Output of a DFT surrogate for materials that may not exist.

Task: estimate the ML-r²SCAN result for Sr₂ZrO₄ in Imm2.
Answer: electron polaron binding energy E_p 192 meV

Task: estimate the ML-r2SCAN+rVV10 and r2SCAN result for In₂TeS₂ in I4₁md.
Answer: electron polaron binding energy E_p 18 meV

Q: What does ML-r²SCAN give for Zn₂V₂O₇ in C2/c?
A: The electron polaron binding energy E_p is 267 meV.

Q: What does ML-r²SCAN give for SrSi4S9 in P321?
A: The electron polaron binding energy E_p is 90 meV.